Machine-learning estimates, not calculations

| Compound | Theory | Remark | Result |
|---|---|---|---|
| Sr2TiO4(001) (I4/mmm) with a VP(10-10) (P6_3/mmc) overlayer | ML-estimated r2SCAN+rVV10 | this method failed a lab check: work of separation | work per unit area to separate the interface into two free surfaces 0.44 J m⁻² |
| SnSb2Te4(0001) (R-3m) with a CoPt(100) (P4/mmm) overlayer | ML-estimated r2SCAN+rVV10 | this method failed a lab check: work of separation | work per unit area to separate the interface into two free surfaces 2.12 J m⁻² |
| NbB(001) (Cmcm) with a V3B4(112) (Immm) overlayer | ML-estimated r2SCAN+rVV10 | - | work per unit area to separate the interface into two free surfaces 4.28 J m⁻² |
| Sr2TiO4(001) (I4/mmm) with a SrN2O6(100) (Pa-3) overlayer | ML-estimated r2SCAN+rVV10 | - | work per unit area to separate the interface into two free surfaces 0.44 J m⁻² |
| LaS(100) (Fm-3m) with a Zr3Te(100) (I-4) overlayer | ML-estimated r2SCAN+rVV10 | - | work per unit area to separate the interface into two free surfaces 1.76 J m⁻² |
| Cr2O3(0001) (R-3c) with a BN(111)A (F-43m) overlayer | ML-estimated r2SCAN+rVV10 | - | work per unit area to separate the interface into two free surfaces 3.96 J m⁻² |
| P4/mmm TiAl(110) on P4/mmm K2PdCl4(111) | ML-estimated r2SCAN+rVV10 | this method failed a lab check: work of separation | work per unit area to separate the interface into two free surfaces 1.68 J m⁻² |
| Cs2GeF6(110) (Fm-3m) with a NiAs(10-10) (P6_3/mmc) overlayer | ML-estimated r2SCAN+rVV10 | this method failed a lab check: work of separation | work per unit area to separate the interface into two free surfaces 0.18 J m⁻² |
| TiSi2(111) (Fddd) with a TiRe(110) (Pm-3m) overlayer | ML-estimated r2SCAN+rVV10 | - | work per unit area to separate the interface into two free surfaces 4.11 J m⁻² |
| P63/mmc Ti2InN(0001) on I4/mmm Cs2HgO2(001) | ML-estimated r2SCAN+rVV10 | this method failed a lab check: work of separation | work per unit area to separate the interface into two free surfaces 0.51 J m⁻² |
| Pd20Te7(11-20) (R-3) with a NiTe2(0001) (P-3m1) overlayer | ML-estimated r2SCAN+rVV10 | - | work per unit area to separate the interface into two free surfaces 1.29 J m⁻² |
| Mg(0001)/Ta-terminated Ta2B(001) stack | ML-estimated r2SCAN+rVV10 | this method has passed no lab check, and failed one on pairs that react | reversible work per unit area to separate the interface into two free surfaces 2.44 J m⁻² |